| crystal | symmetry | theory | result |
|---|---|---|---|
| BaK2F4 | I41/amd, #141 | ML-HSE06 | optical permittivity ε_opt 1.98 |
| Sr4Ca4Ge7TiO24 | Cm | ML-HSE06 | estimated band-gap energy 3.87 eV |